Machine-learning estimates, not calculations

Calculations on the Mg_Ga–Ti_Ga pair in gallium(III) nitride (GaN) with estimated HSE06 hybrid DFT yield a binding energy for EF at midgap (positive if bound) of 0.6 eV.
With surrogate HSE06 hybrid DFT, we obtain for O on Se's site next to interstitial Mn in 2H-WSe2 [P63/mmc] a binding energy for O_Se^{×} + Mn_i^{••} ⇌ (O_Se-Mn_i)^{••} (positive if bound) of 0.08 eV.
Calculations on the Li_La–Sc_La pair in hexagonal lanthanum(III) oxide with ML-predicted HSE06 hybrid DFT yield a binding energy for neutral defects (positive if bound) of 0.49 eV.
With estimated HSE06 hybrid DFT, we obtain for a complex of substitutional vanadium on the C site and substitutional vanadium on the Si site in 4H-carborundum a binding energy for vanadium_C^{•} + vanadium_Si^{•} ⇌ (vanadium_C-vanadium_Si)^{••} (positive if bound) of 0.66 eV.